Machine-learning estimates for known or invented materials.

[ML-r²SCAN+rVV10] Mg6As2Te3 [I4/mmm, No. 139]: E_f = -0.8 eV per atom
[ML-r²SCAN+rVV10] AuSbSe3S [P1, No. 1]: E_f = -0.1 eV per atom
[ML-GGA-PBEsol] LaCaCe8Th2C15 [Pbam]: E_f = -0.3 eV per atom
[ML-r²SCAN+rVV10] NiP4Ru3Pt2 [R-3m, No. 166]: E_f = -0.5 eV per atom